ML estimates for materials that may not exist (not simulated directly)

We ran ML-r²SCAN on CaY2Sn3P3Ir6 in P4/nmm and found that its hyperbolic window width is 0.000 eV.

When Y2MgAu2Si3 in No. 8 is calculated with ML-r²SCAN, the hyperbolic window width is 0.000 eV.

We ran ML-r²SCAN on La2Pd4AlSb3 in P-4m2 and found that its hyperbolic window width is 0.000 eV.

We ran ML-r²SCAN on Hf2MoLa in No. 123 and found that its hyperbolic window width is 0.000 eV.

We ran ML-r²SCAN on La3Rh2Si4 in No. 12 and found that its hyperbolic window width is 0.000 eV.

We ran ML-r2SCAN+rVV10 on In4GaBi2 in Cmmm and found that its hyperbolic window width is 0.000 eV.

When ScHf2Nb in P4/mmm is calculated with ML-r²SCAN, the hyperbolic window width is 0.000 eV.

We ran ML-r²SCAN on ErOs2Si2 in No. 139 and found that its hyperbolic window width is 0.000 eV.

When Mg2W2Ga in No. 127 is calculated with ML-r²SCAN, the hyperbolic window width is 0.001 eV.

When BaCa2Ir in No. 63 is calculated with ML-r2SCAN+rVV10, the hyperbolic window width is 0.000 eV.

We ran ML-r²SCAN on Co6Mg2C in P4/mmm and found that its hyperbolic window width is 0.000 eV.

When MnRu5Ga4 in No. 2 is calculated with ML-r²SCAN, the hyperbolic window width is 0.000 eV.

When ZnZrIn2 in No. 139 is calculated with ML-r²SCAN, the hyperbolic window width is 0.000 eV.

When LiMn2Ga in No. 123 is calculated with ML-r²SCAN, the hyperbolic window width is 0.000 eV.

We ran ML-r²SCAN on V8N in No. 136 and found that its hyperbolic window width is 0.000 eV.

When Sc8CP3Te4 in No. 166 is calculated with ML-r²SCAN, the hyperbolic window width is 0.288 eV.

When Zr3NbC2 in P63/mmc is calculated with ML-r²SCAN, the hyperbolic window width is 0.000 eV.

We ran ML-r²SCAN on Sc6Ti19Al40Ga3 in No. 47 and found that its hyperbolic window width is 0.000 eV.

We ran ML-r²SCAN on Y6Au2Sb in No. 71 and found that its hyperbolic window width is 0.000 eV.

We ran ML-r²SCAN on Y4Au5Al in P4/mmm and found that its hyperbolic window width is 0.000 eV.

We ran ML-r²SCAN on Y12Al6Zn8Cu15Pd10 in No. 123 and found that its hyperbolic window width is 0.000 eV.

When Mn8NbAl24Fe4Mo2 in No. 115 is calculated with ML-r²SCAN, the hyperbolic window width is 0.000 eV.

When W2Ru5GaB2 in No. 127 is calculated with ML-r²SCAN, the hyperbolic window width is 0.026 eV.

We ran ML-r²SCAN on Fe3CoCuSi in No. 10 and found that its hyperbolic window width is 0.000 eV.